{"formula": "amorphous Ho0.7Sn0.3O1.35 on SiGe", "xc": "ML-r²SCAN with hybrid band edges", "remark": "a learned potential made the glass; this method failed a lab check; 4f levels left out", "conduction band offset (CBO, Ho₀.₇Sn₀.₃O₁.₃₅ relative to SiGe) [eV]": 0.96}
{"formula": "GaN channel with an a-P₀.₆Si₀.₄O₁.₇ dielectric", "xc": "ML-r²SCAN with hybrid band edges", "remark": "a learned potential made the glass; this method failed a lab check", "conduction band offset (CBO, P₀.₆Si₀.₄O₁.₇ relative to GaN) [eV]": 4.63}
{"formula": "ML MoS₂ channel with an a-Hf₂P₂O₉ dielectric", "xc": "ML-r²SCAN with hybrid band edges", "remark": "a learned potential made the glass; this method failed a lab check", "conduction band offset (CBO, Hf₂P₂O₉ relative to MoS₂) [eV]": 2.63}
{"formula": "SiGe channel with an a-Mg₀.₇Al₀.₃O₁.₁₅ dielectric", "xc": "ML-r²SCAN with hybrid band edges", "remark": "a learned potential made the glass; this method failed a lab check", "conduction band offset (CBO, Mg₀.₇Al₀.₃O₁.₁₅ relative to SiGe) [eV]": 1.94}
{"formula": "amorphous Ho0.6Ga0.4O1.5 on InAs", "xc": "ML-r²SCAN with hybrid band edges", "remark": "a learned potential made the glass; this method failed a lab check; 4f levels left out", "conduction band offset (CBO, Ho₀.₆Ga₀.₄O₁.₅ relative to InAs) [eV]": 2.60}
{"formula": "amorphous Sc2B2O7 on GaN", "xc": "ML-r²SCAN with hybrid band edges", "remark": "a learned potential made the glass; this method failed a lab check", "conduction band offset (CBO, Sc₂B₂O₇ relative to GaN) [eV]": 2.91}
{"formula": "amorphous Ta0.6Ti0.4O1.67N0.42 on GaN", "xc": "ML-r²SCAN with hybrid band edges", "remark": "a learned potential made the glass; this method failed a lab check", "conduction band offset (CBO, Ta₀.₆Ti₀.₄O₁.₆₇N₀.₄₂ relative to GaN) [eV]": 0.56}
{"formula": "4H-SiC channel with an a-Be₀.₇P₀.₃O₁.₄₅ dielectric", "xc": "ML-r²SCAN with hybrid band edges", "remark": "a learned potential made the glass; this method failed a lab check", "conduction band offset (CBO, Be₀.₇P₀.₃O₁.₄₅ relative to 4H-SiC) [eV]": 3.05}